Estimates, from a fitted model

For each compound: ML-estimated volume per atom [Å³]; ML-estimated Debye temperature θ_D [K]; ML-estimated shear modulus [GPa]
Cu<sub>2</sub>CdTl<sub>2</sub>Ba<sub>4</sub>O<sub>10</sub>: 15.98, 285, 37.8
EuRbSe<sub>2</sub>: 31.1, 180, 17.1
KH<sub>4</sub>SePO<sub>4</sub> (Pna2<sub>1</sub>): 13.26, 278, 10.3
CdSmRbTe<sub>3</sub>: 36.1, 144, 12.3
AgTe<sub>3</sub>Cl: 29.7, 140, 9.8
Ca11Al3C8: 20.4, 412, 33.4
Al<sub>2</sub>CoZr<sub>6</sub>: 20.3, 318, 51
SbAuI<sub>6</sub> (C2/m): 40.0, 102, 6.4